Surrogate-model predictions for known or invented materials (not first-principles results):

Hf (P63/mmc), dilute Al solute by ML-DFT-r2SCAN → solution energy referenced to the solute's elemental chemical potential -0.63 eV
cubic RbMgF$_3$ (Pm$\bar{3}$m) by ML-DFT-r2SCAN → m$_e$* 0.49 m₀
tetragonal CaAg$_{12}$(105) surface (I4/mmm) by ML-DFT-r2SCAN → specific surface energy 0.93 J/m²
Pd, isolated Se solute atom by ML-DFT-r2SCAN → solution energy referenced to the solute's elemental chemical potential -0.06 eV